# ML estimates for real and hypothetical materials

MgAu3Ga in Pmmn, #59 was studied in ML-r²SCAN, where its negative of the ratio of the real to the imaginary part of the permittivity at 633 nm equals 1.1.